Surrogate-model predictions for materials that may not exist:

Task: estimate the ML-r2SCAN meta-GGA result for a film of TiIr on AlP (001).
Answer: specific interface energy γ_i 0.76 J m⁻²